HgMn2Se2S (space group Aem2), Se vacancy defect, optimal growth conditions for forming the defect
functional: ML-r²SCAN+rVV10 with HSE06 band edges
remark: further charges may be stable
formation energy with Fermi level in mid gap: 1.69 eV

GaAg2BSe4 (space group I-4), Si on the Ga site, optimal growth conditions for forming the defect
functional: ML-r²SCAN with HSE06 band edges
remark: further charges may be stable
formation energy with Fermi level in mid gap: 0.93 eV

HfS2 (space group P-3m1), F on S's site
functional: an ML model of the study of a defect (r²SCAN+rVV10, against HSE06's band edges)
remark: further charges may be stable
defect's formation energy in mid-gap, under the growth that favours it: 0.22 eV

BeZn3Se4 (space group P-43m), vanadium on the Zn site
functional: an ML model of the study of a defect (r²SCAN, against HSE06's band edges)
remark: further charges may be stable
defect's formation energy in mid-gap, under the growth that favours it: 1.23 eV

ZnTiO3 (space group R3c), Sb on Ti's site
functional: an ML model of the study of a defect (r²SCAN, against HSE06's band edges)
remark: further charges may be stable
defect's formation energy in mid-gap, under the growth that favours it: -0.58 eV

In3TlK2O6 (space group C2/m), Fe on the In site
functional: an ML model of the study of a defect (r²SCAN, against HSE06's band edges)
remark: further charges may be stable
defect's formation energy in mid-gap, under the growth that favours it: 0.66 eV

BiMgSr2Sb (space group Cm), Sb vacancy defect, optimal growth conditions for forming the defect
functional: ML-r²SCAN+rVV10 with HSE06 band edges
remark: further charges may be stable
formation energy with Fermi level in mid gap: 1.40 eV

Ga2Te3 (digallium tritelluride) (space group Cc), Sb on the Te site, optimal growth conditions for forming the defect
functional: ML-r²SCAN+rVV10 with HSE06 band edges
remark: further charges may be stable
formation energy with Fermi level in mid gap: 0.50 eV

BaSO4 (barium sulphate) (space group I-4), Cl on the O site, optimal growth conditions for forming the defect
functional: ML-r²SCAN with HSE06 band edges
remark: further charges may be stable
formation energy with Fermi level in mid gap: 2.05 eV

wurtzite-derived zinc titanium nitride, vanadium on the Ti site
functional: an ML model of the study of a defect (r²SCAN, against HSE06's band edges)
remark: further charges may be stable
defect's formation energy in mid-gap, under the growth that favours it: 0.03 eV

Mo2ZnO7 (space group P21), Ta on the Mo site, optimal growth conditions for forming the defect
functional: ML-r²SCAN with HSE06 band edges
remark: further charges may be stable
formation energy with Fermi level in mid gap: 2.10 eV

Cu2MgSnS4 (space group I-42m), interstitial H, in the growth that favours it most
functional: ML-r²SCAN with HSE06 band edges
remark: further charges may be stable
formation energy with Fermi level in mid gap: 1.51 eV

Ba2MgB2O6 (space group R-3m), N on the O site, optimal growth conditions for forming the defect
functional: ML-r²SCAN with HSE06 band edges
remark: further charges may be stable
formation energy with Fermi level in mid gap: 1.61 eV

alpha-W2La2O9, Na on the O site, optimal growth conditions for forming the defect
functional: ML-r²SCAN with HSE06 band edges
remark: further charges may be stable
formation energy with Fermi level in mid gap: 0.17 eV

ordered Na0.5Li0.5NbSe2 (space group P-3m1), Se vacancy defect, optimal growth conditions for forming the defect
functional: ML-r²SCAN with HSE06 band edges
remark: further charges may be stable
formation energy with Fermi level in mid gap: 1.64 eV

AgInS2 (AIS) (space group I-42d), F on the S site, optimal growth conditions for forming the defect
functional: ML-r²SCAN with HSE06 band edges
remark: further charges may be stable
formation energy with Fermi level in mid gap: 0.87 eV

CdCuAgSiSe4 (space group I-4), H interstitial defect, optimal growth conditions for forming the defect
functional: ML-r²SCAN with HSE06 band edges
remark: further charges may be stable
formation energy with Fermi level in mid gap: 1.58 eV

CuLuSrS3 (space group Cmcm), Sr vacancy defect, optimal growth conditions for forming the defect
functional: ML-r²SCAN+rVV10 with HSE06 band edges
remark: further charges may be stable
formation energy with Fermi level in mid gap: 0.03 eV

CuAlS2 (copper aluminum sulfide) (space group P-4m2), Ni on the Cu site, optimal growth conditions for forming the defect
functional: ML-r²SCAN with HSE06 band edges
remark: further charges may be stable
formation energy with Fermi level in mid gap: 0.41 eV

GaMg2AsN4 (space group Pmn21), K on the Ga site
functional: an ML model of the study of a defect (r²SCAN, against HSE06's band edges)
remark: further charges may be stable
defect's formation energy in mid-gap, under the growth that favours it: 5.64 eV

RbCdCl3 (rubidium cadmium trichloride) (space group Pnma), Li on the Cd site, optimal growth conditions for forming the defect
functional: ML-r²SCAN+rVV10 with HSE06 band edges
remark: further charges may be stable
formation energy with Fermi level in mid gap: 0.26 eV

Zn3BeS4 (space group P-43m), Zn on S's site, in the growth that favours it most
functional: ML-r²SCAN with HSE06 band edges
remark: further charges may be stable
formation energy with Fermi level in mid gap: 3.08 eV

Ho2CaO4 (space group Fd-3m), Ca-on-Ho antisite
functional: an ML model of the study of a defect (r²SCAN, against HSE06's band edges, with one trapped carrier's self-interaction removed)
remark: further charges may be stable
defect's formation energy in mid-gap, under the growth that favours it: -0.35 eV

La2MoSiO8 (space group P21/c), O vacancy, in the growth that favours it most
functional: ML-r²SCAN with HSE06 band edges
remark: further charges may be stable
formation energy with Fermi level in mid gap: -0.27 eV